Approximate values from a learned model for materials that may not exist (not calculations).

* In₄AsP₃ (P4̄3m, no. 215), Si incorporated on the P sublattice: ML-HSE06 hybrid DFT (remark: further charges may be stable) charge-state transition level (1−/0) referenced to the VBM 0.09 eV
* dolomite-type MgSnB₂O₆, Li incorporated on the Mg sublattice: ML-HSE06 hybrid DFT (remark: further charges may be stable) charge-state transition level (1−/0) referenced to the VBM 0.78 eV
* Al₂Ca₄Si₂O₁₁ (C2, no. 5), Li incorporated on the Ca sublattice: ML-HSE06 hybrid DFT (remark: further charges may be stable) charge-state transition level (1−/0) referenced to the VBM 0.70 eV
* Cs2AgNbS4 (Fddd), Nb on Ag's site: ML-r2SCAN+rVV10 with HSE06 band edges (remark: further charges may be stable) charge-state transition level (1−/0) referenced to the VBM 3.03 eV
* YNa₂RbSi₆O₁₅ (Imma, no. 74), Na-site vacancy: ML-r2SCAN with HSE06 band edges (remark: further charges may be stable) charge-state transition level (1−/0) referenced to the VBM 1.78 eV
* NpTm₆O₁₂ (R3̄, no. 148), Sc incorporated on the Np sublattice: ML-r2SCAN with HSE06 band edges (remark: further charges may be stable; 4f levels left out) charge-state transition level (1−/0) referenced to the VBM 0.99 eV
* Cu4SnP10 (R3m), Si on P's site: ML-r2SCAN with HSE06 band edges (remark: further charges may be stable) charge-state transition level (1−/0) referenced to the VBM 0.01 eV
* VFeF₇ (Imma, no. 74), S incorporated on the F sublattice: ML-r2SCAN with HSE06 band edges (remark: further charges may be stable) charge-state transition level (1−/0) referenced to the VBM 2.88 eV